Estimates, from a fitted model

For each compound: ML-estimated thermal conductivity [W/(m K)]; ML-estimated nanoindentation hardness [HV]; ML-estimated Young modulus [gigapascals]
Mg2As2Se5, 1.69 150 49.8
SeS3, 2.02 64 17.9
AlAgSeO, 1.08 295 68
KNi4Sb3, 18.7 407 78
BrCl, 1.24 46.8 11.9
Lu1.99Ni0.01O3, 10.3 1242 197
Sc4AsSe4, 9.0 464 106